Fe (Im-3m), (110) surface; ML-RPBE; H adsorption energy (RPBE): -0.6 eV
YPt₂GeV (Immm, orthorhombic); ML-r2SCAN; estimated VBM–CBM gap: 0.0 eV
Ba₄PdSi₂O₁₀ (Cmce, orthorhombic), T = 300 K; ML-r2SCAN; isotope-pure lattice thermal conductivity (LTC): 1.5 W m-1 K-1
ScPt3 on β-Ga2O3(100); ML-r2SCAN; interface energy: -0.1 J m⁻²
Hg₂₃Be₆GeSe₃₀ (P1, triclinic); ML-HSEsol; estimated VBM–CBM gap: 0.5 eV
HfS₂ (0001) covered by KPrS₂ (101̄4); ML-r²SCAN+rVV10 with HSE06 band edges (remark: 4f levels left out); valence band offset Ev(KPrS₂) − Ev(HfS₂): 1.1 eV
glassy In₁₅Si₁₅Sb₃₇Se₃₃ (at.%); ML-r²SCAN with HSE06's shift (remark: a learned potential made the glass; this method failed a lab check); estimated Tauc gap: 0.5 eV
Tl₂CeYS₄ (P2/m, monoclinic); ML-r²SCAN+rVV10; valence-band hole effective mass: 25 m_e
Cs₆K₂Ac₂AgBiCl₁₈ (P1̄, triclinic); ML-r²SCAN+rVV10; effective mass of electrons: 2.6 m_e
amorphous Zn77Hf18Ge5 oxide; ML-r2SCAN (remark: a learned potential made the glass); static dielectric constant ε0: 14
CaMg12 (I4/mmm); ML-r²SCAN, quasi-harmonic to first order; direction-averaged linear expansion coefficient αL(300 K) computed with the r2SCAN functional: 19 10⁻⁶/K
GeSb2Te4 (R3m), N on Te's site, in the growth that favours it most; ML-r²SCAN+rVV10 with HSE06 band edges (remark: further charges may be stable); formation energy for EF in the middle of the band gap: 2.4 eV